These calculated values have been blurred a little, so none is exact

When a complex of B at a Si site and C in place of one Si atom in silicon is calculated with approximate HSE06, the equilibrium binding energy at the conduction band's bottom is -0.92 eV.
We ran approximate HSE06 on a nearest-neighbor pair of Hf substituting for In and C at an O site in bixbyite In2O3 (remark: the host may rearrange around C_O–Hf_In(+5); C_O–Hf_In(+5) may not be converged; the host may rearrange around C_O(+4)) and found that its energy gain upon C_O(+4) + Hf_In(+1) → C_O–Hf_In(+5) is -1.86 eV.
We ran approximate HSE06 on silicon on the lanthanum site next to a vacancy on the lanthanum site in hexagonal La2O3 [P-3m1] (remark: Si_La–v_La can rearrange into a lower defect) and found that its complex binding energy with E_F at mid-gap is 1.11 eV.
When the nearest-neighbour pair of Sr on the Hf sublattice and substitutional In on the Hf site in monoclinic HfO2 is calculated with approximate HSE06 (remark: the host may rearrange around In_Hf–Sr_Hf(0); the host may rearrange around Sr_Hf(+1)), the association energy for In_Hf(-1) + Sr_Hf(+1) → In_Hf–Sr_Hf(0) is 1.07 eV.
We ran approximate HSE06 on a nearest-neighbor pair of an oxygen interstitial and an extra, interstitial carbon atom in 4H-SiC and found that its equilibrium binding energy at the valence band's top is 2.55 eV.
We ran approximate HSE06 on substitutional N on the O sublattice paired with Zr in place of one Al atom in corundum (Al2O3) and found that its pair binding energy at total charge -2 is -0.22 eV.
When P on N's site next to interstitial H in wurtzite GaN is calculated with approximate HSE06, the binding energy (positive if they attract) (P_N(0) + H_i(+1) → P_N–H_i(+1)) is -0.29 eV.
We ran approximate HSE06 on Ga on Si's site next to interstitial H in SiGe, ordered as zinc blende (the real alloy is random) and found that its pair binding energy for a Fermi level at the valence band's top is 0.73 eV.